crystal, functional, remark, hole barrier from the first layer into the second [eV]
interface of AlAsSb (Sb fraction 0.5) with AlAsSb (Sb fraction 0.25) grown on InP(001), ML-HSE06 with spin–orbit coupling, this method failed a lab check, 0.13
In0.125Al0.375Ga0.5As/AlAs0.75Sb0.25 on InP(001), ML-HSE06 with spin–orbit coupling, this method failed a lab check, 0.11
interface of AlGaAs (Al fraction 0.625) with AlInAs (Al fraction 0.125) grown on GaAs(001), ML-HSE06 with spin–orbit coupling, this method failed a lab check, -0.57
Hg0.5Mg0.5S/ZnS0.3125Te0.6875 on Zn0.4375Cd0.5625Se(001), ML-HSE06 with spin–orbit coupling, this method failed a lab check, -1.13
GaN/In0.1875Al0.375Ga0.4375N on In0.125Ga0.875N(0001), ML-HSE06 with spin–orbit coupling, this method failed a lab check, 0.12
interface of In₀.₁₈₇₅Ga₀.₈₁₂₅As₀.₃₇₅P₀.₆₂₅ with AlAsP (P fraction 0.4375) grown on AlAs₀.₈₇₅Sb₀.₁₂₅(001), ML-HSE06 with spin–orbit coupling, this method failed a lab check, 0.47
interface of AlInN (Al fraction 0.5) with InGaN (In fraction 0.1875) grown on ZnO(101̄0), ML-HSE06 with spin–orbit coupling, this method failed a lab check, -0.13
Al0.6875Ga0.3125P/In0.875Al0.125P on Al0.0625Ga0.9375P(001), ML-HSE06 with spin–orbit coupling, this method failed a lab check, -0.64